Estimates, from a fitted model

# ML-estimated bandgap [eV]; ML-estimated volume per atom V₀ [Å³]; ML-estimated enthalpy of formation [eV/atom]; ML-estimated thermal conductivity [W/(m K)]; ML-estimated Debye temperature θ_D [K]
HfSeS 1.51 23.6 -1.6 6.0 209
ErBiSe$_3$ 0.59 27.2 -1.2 0.79 188
BTeP$_3$O$_9$ 4.84 13.66 -2.2 2.59 375
tetragonal CdSiAg$_2$Se$_4$ [I-4] 1.98 25.0 -0.43 0.442 183
SeB5.8Ge0.2 3.09 9.80 -0.28 32.9 882
BaSi$_{0.08}$Ag$_2$Sn$_{0.92}$Se$_4$ 1.43 27.7 -0.8 0.452 160
Si$_{0.4}$Ir$_{0.6}$O$_2$ 1.41 10.35 -1.6 19.2 481
Cs3K2Eu2In9S19 2.14 27.3 -1.2 1.07 197
Sr$_2$GdAlTe$_5$ 1.53 32.9 -1.5 0.73 183
Mg$_3$Bi$_2$O$_6$ 3.16 13.30 -2.2 2.76 361
Mo$_{0.2}$Zr$_{0.8}$S$_2$ 1.19 21.3 -1.6 4.74 281
Cd$_2$In$_{10}$Co$_3$Te$_{12}$Se$_8$ 1.02 30.1 -0.46 0.97 180
CdAg2Te2 0.88 26.1 -0.27 0.376 140
NbTlS$_3$ 0.87 23.0 -0.9 0.93 205
CH$_5$N$_2$SnBr$_{2.25}$Cl$_{0.75}$ 2.78 16.85 -0.43 0.95 172
Rb$_2$ZnGe$_3$Te$_8$ 1.08 34.8 -0.46 0.64 144
ZnSe$_{0.9}$Te$_{0.1}$ 2.44 23.2 -0.8 6.3 270
InP0.7Sb0.3 0.82 27.7 -0.27 8.7 261
CuAl$_{0.8}$Ga$_{0.2}$Te$_2$ 1.79 27.0 -0.44 3.74 229
BiZnAsO 0.66 20.2 -0.69 4.02 189
ZnGeF6 7.68 12.07 -2.7 4.56 370
SrPPbO$_5$ 3.70 14.15 -2.5 1.68 331
In$_{0.88}$Ga$_{0.12}$As 0.49 27.2 -0.30 8.3 249
KCu$_2$SbSe$_4$ 1.30 25.9 -0.47 0.97 196